Machine-learning estimates, not calculations

- wurtzite AlN, nearest-neighbour pair of substitutional Nb on the Al site and substitutional Fe on the Al site: surrogate HSE06 binding energy of the +2 complex 0.06 eV
- sapphire (Al2O3), Fe in place of one Al atom next to Li on the Al site: ML-HSE06 defect-pair binding energy for Fe_Al(-1) + Li_Al(-2) → Fe_Al–Li_Al(-3) -0.83 eV
- bixbyite In2O3 (Ia-3), Cu_In-Sn_In complex: estimated HSE06 binding energy (positive if they attract) (Cu_In(-2) + Sn_In(+1) → Cu_In–Sn_In(-1)) 0.76 eV
- bulk hexagonal BN, nearest-neighbor pair of a H interstitial and Cu substituting for B: ML-predicted HSE06 neutral-state association energy 4.89 eV
- diamond-cubic Ge, N on Ge's site next to Zr on Ge's site: estimated HSE06 pair binding energy for a Fermi level at the valence band's top 1.07 eV
- monoclinic HfO2, single C atom replacing Hf next to a single As atom replacing Hf: ML-HSE06 binding energy of the complex formed via As_Hf(+1) + C_Hf(+3) → As_Hf–C_Hf(+4) 0.5 eV
- 4H-SiC (P63mc), F on C's site next to interstitial C: ML-HSE06 pair binding energy for a Fermi level at the conduction band's bottom 4.42 eV
- α-GaN, complex of Ge substituting for Ga and a single Sr atom replacing Ga at nearest-neighbour separation: ML-predicted HSE06 pair binding energy (Ge_Ga(+1) + Sr_Ga(0) → Ge_Ga–Sr_Ga(+1)) 0.28 eV
- monoclinic ZrO2 (P21/c), gallium in place of one zirconium atom next to a V_Zr vacancy: ML-estimated HSE06 equilibrium binding energy at the host's own trapped hole's level 1.14 eV
- InGaZnO4 (P2/m), Na substituting for In and Zr substituting for Ga side by side, an ordered alloy: estimated HSE06 binding energy (positive if they attract) (Fermi level at mid-gap) 0.78 eV
- MgO (Fm-3m), Cl_O-Fe_i complex: ML-estimated HSE06 neutral binding energy 0.24 eV
- β-Ga2O3, extra, interstitial Cr atom beside C replacing a Ga atom: surrogate HSE06 binding energy of the pair in charge state +1 1.66 eV
- zinc-blende GaAs (F-43m), single B atom replacing Ga as a nearest neighbour of a single S atom replacing As: surrogate HSE06 complex binding energy for total charge +1 -0.27 eV